Estimates from a network trained on simulations for real and hypothetical materials:

| Crystal | Functional | Remark | Electron injection barrier [eV] |
|---|---|---|---|
| amorphous La0.7Y0.3O1.29N0.14–GaN interface | ML-r²SCAN with hybrid band edges | a learned potential made the glass; this method failed a lab check | 1.20 |